Machine-learning estimates, not calculations

Within ML-estimated HSE06, the Sn_Si substitutional defect and interstitial F on neighbouring sites in 4H-SiC in P63mc (remark: shallow levels aren't counted) is found to have a position of the +1/-1 level above the VBM of 0.84 eV.